# Values estimated by a neural network for materials that may not exist (not simulated directly)

Calculations on F-43m ScNiBi(110) on R-3c Al2O3(0001) with ML-r2SCAN+rVV10 with HSE06 band edges yield a conduction band offset (ScNiBi relative to Al2O3) of -3.25 eV.